Surrogate-model predictions for known or invented materials (not calculations):

H31K15Rb12Si [Immm, #71] by ML-r2SCAN shifted to the HSE06 gap => refractive index at long wavelengths 1.62
BaMo8O28Ra3 [I-4, #82] by ML-r2SCAN+U shifted to the HSE06 gap => refractive index at 589 nm 1.95
nitrate of soda [Pnma, #62] by ML-r2SCAN meta-GGA => distance to the next valence band 0.000 eV
BaBi2InZn [Imm2, #44] by ML-r2SCAN meta-GGA => lowest plasma frequency 1.34 eV
KVO3 [R3m] by ML-r2SCAN meta-GGA => strongest infrared line 600 cm-1
Ba2DyZn3 [P4/mmm, #123] by ML-r2SCAN meta-GGA => volume 29.2 Å³/atom
Ag3La2PdSr4 [P-4m2, #115] by ML-r2SCAN meta-GGA => interband ε2 (1.5 eV) 15.1
strontium pentafluoroaluminate [C2/c, #15] by ML-r2SCAN meta-GGA => vibrational free energy (50 K) 57.0 meV/atom
Br2CdOPb [P2_1/c, #14] by ML-r2SCAN shifted to the HSE06 gap => predicted onset above band gap 0.160 eV
N12Ta3Zr5 [R-3, #148] by ML-r2SCAN meta-GGA => states at Fermi level 0.285 per eV per atom
P63/mcm Y5Si3(0001) on P63/mmc Ti(0001) by ML-r2SCAN+rVV10 => shortest distance across 2.63 Å
TiTaB2 [Amm2] by ML-r2SCAN+rVV10 => cohesive energy 7.41 eV/atom